Neural-network predictions for possibly hypothetical materials

ML-r2SCAN run on Zn4B2O7 (C2), temperature: 300 K finished: isotopically pure lattice thermal conductivity = 7.0 W/m-K
ML-r2SCAN run on HgBe3S4 (P-43m), temperature: 300 finished: direction-averaged phonon thermal conductivity of the isotopically pure crystal at 300 K from the Boltzmann transport equation with r2SCAN = 9.3 W/m-K
ML-r2SCAN+U run on CsCoPdF6 (Imma), temperature: 300 K finished: isotopically pure lattice thermal conductivity = 1.06 W/m-K
ML-r2SCAN run on SrSn4(PSe4)6 (P-1), temperature: 300 K finished: isotopically pure lattice thermal conductivity = 0.46 W/m-K
ML-r2SCAN run on Li3Zn2F7 (Cmc21), at 300 K finished: isotopically pure lattice thermal conductivity = 2.63 W/m-K
ML-r2SCAN run on BiCdVO5 (Pna21), temperature: 300 K finished: isotopically pure lattice thermal conductivity = 1.24 W/m-K
ML-r2SCAN run on GaZrO4 (C2/m), temperature: 300 K finished: isotopically pure lattice thermal conductivity = 8.7 W/m-K
ML-r2SCAN+U run on SnV2O5 (Cmcm), temperature: 300 K finished: isotopically pure lattice thermal conductivity = 9.7 W/m-K
ML-r2SCAN run on NaTm(SO4)2 (P21/m), temperature: 300 finished: direction-averaged phonon thermal conductivity of the isotopically pure crystal at 300 K from the Boltzmann transport equation with r2SCAN = 1.61 W/m-K
ML-r2SCAN+rVV10 run on AgZn2GaSe4 (I-42m), temperature: 300 K finished: isotopically pure lattice thermal conductivity = 3.07 W/m-K
ML-r2SCAN run on Ba2MgNpO6 (Fm-3m) finished: direction-averaged phonon thermal conductivity of the isotopically pure crystal at 300 K from the Boltzmann transport equation with r2SCAN = 6.0 W/m-K
ML-r2SCAN run on CuGeO3 (copper germanate) (P21/c), temperature: 300 K finished: isotopically pure lattice thermal conductivity = 11.6 W/m-K
ML-r2SCAN run on CsSrSn2(BO3)2F (P63/m), temperature: 300 K finished: isotopically pure lattice thermal conductivity = 1.38 W/m-K
ML-r2SCAN+rVV10 run on VSe (vanadium monoselenide) (P63/mmc), temperature: 300 K finished: isotopically pure lattice thermal conductivity = 21.3 W/m-K
ML-r2SCAN+U run on Cu3(BO3)2 (copper orthoborate) (P-1), temperature: 300 K finished: isotopically pure lattice thermal conductivity = 5.1 W/m-K
ML-r2SCAN run on BaMgSnWO6 (R3m), temperature: 300 finished: direction-averaged phonon thermal conductivity of the isotopically pure crystal at 300 K from the Boltzmann transport equation with r2SCAN = 2.07 W/m-K
ML-r2SCAN run on SrMn8Zn3F24 (Pnnm), temperature: 300 finished: direction-averaged phonon thermal conductivity of the isotopically pure crystal at 300 K from the Boltzmann transport equation with r2SCAN = 1.91 W/m-K
ML-r2SCAN run on BaSe (barium selenide) (Fm-3m), temperature: 300 K finished: isotopically pure lattice thermal conductivity = 9.5 W/m-K
ML-r2SCAN run on Gd3YO6 (Cmc21), temperature: 300 K finished: isotopically pure lattice thermal conductivity = 4.3 W/m-K
ML-r2SCAN+rVV10 run on NdSeCl (P4/nmm), at 300 K finished: isotopically pure lattice thermal conductivity = 4.1 W/m-K
ML-r2SCAN+rVV10 run on Ba2Ca2SnGeS8 (P-1), temperature: 300 K finished: isotopically pure lattice thermal conductivity = 0.88 W/m-K
ML-r2SCAN run on CsGaSi7S12 (Imma), temperature: 300 finished: direction-averaged phonon thermal conductivity of the isotopically pure crystal at 300 K from the Boltzmann transport equation with r2SCAN = 0.67 W/m-K
ML-r2SCAN run on CdInGaO4 (Cmcm), temperature: 300 K finished: isotopically pure lattice thermal conductivity = 12.0 W/m-K
ML-r2SCAN run on ScZn3InO5 (C2221), temperature: 300 finished: direction-averaged phonon thermal conductivity of the isotopically pure crystal at 300 K from the Boltzmann transport equation with r2SCAN = 5.0 W/m-K